Task: estimate the ML-r²SCAN+rVV10 result for non-crystalline HfTiSeS (atomic ratio Hf:Ti:Se:S = 43:38:15:4) (remark: a learned potential made the glass).
Answer: mass per unit volume 9.48 g/cm^3

Q: What does ML-r²SCAN give for amorphous Fe47Ba32Y21 (remark: a learned potential made the glass)?
A: The mass per unit volume is 4.93 g/cm^3.